Approximate values from a learned model (not simulated directly).

formula  symmetry  system  functional  remark  result
ordered MgSe₀.₇₅Te₀.₂₅  R3m, no. 160  -  ML-r²SCAN+rVV10 and r²SCAN  -  wavenumber of the most intense infrared band 271 1/cm
I-42d CuAlSe2(110) on P3121 GeO2(10-10)  -  -  ML-r²SCAN+rVV10  -  dipole potential step across the interface -0.95 eV
MnTe  Ama2, no. 40  neutral Te vacancy (V_Te)  ML-r²SCAN+D4  -  change in net magnetic moment per vacancy 0.000 μ_B
MnFe3Nb8O24  P2  -  ML-r²SCAN+U  -  vibrational free energy F_vib at T = 100 K 66.9 meV atom⁻¹
V(110) deposited on Zr-terminated CaZrO₃(010) (orthorhombic perovskite structure)  -  -  ML-r²SCAN+rVV10  this method failed a lab check  effective work of adhesion min(W_sep, 2γ_metal) 2.32 J m⁻²
Y3CoO6  Cmc21  -  ML-r²SCAN+U  -  vibrational free energy F_vib at T = 600 K -56 meV atom⁻¹
Zn₂TaMg₉  P4/mmm, no. 123  -  ML-r²SCAN  -  longitudinal speed of sound 5.12 km s⁻¹
Li₂U₅Pd₃Pt₅  P-62m, no. 189  -  ML-r²SCAN  -  largest sphere-integrated spin magnetic moment 2.21 μ_B
Sr2NbN3  C2/c  Mo on Nb's site, in the growth that favours it most  ML-r²SCAN with HSE06 band edges  further charges may be stable  E_form at the VBM (q = +1) -2.48 eV
Ti3Mo2TaC4  P63/mmc  -  ML-GGA-PBEsol  -  modulus of elasticity 404 GPa
Rb₃TlBr₄  I4/mmm, no. 139  -  ML-r²SCAN+rVV10 shifted to the HSE06 gap  -  predicted onset–gap separation (E_onset − E_gap) 0.001 eV
Sr2ScTaN4  Pmn21  -  ML-r²SCAN  -  vibrational free energy F_vib at T = 600 K -68 meV atom⁻¹
TiS  I4₁md, no. 109  -  ML-r²SCAN  -  ε″ (interband, 1.25 eV) 28.4
K₂Rb₁₀Mg₁₀Tl₃Br₁₄Cl₂₁  I4/mmm, no. 139  -  ML-r²SCAN  -  ΔE(VB1–VB2) 0.089 eV
Hg₂V₃O₈  P1, no. 1  T = 300 K  ML-r²SCAN+U  -  ω at 90% κph accumulation 417 1/cm
PtLuSbO₆  P4₂nm, no. 102  -  ML-r²SCAN+U and PBEsol+U  -  below-gap reflectance 0.177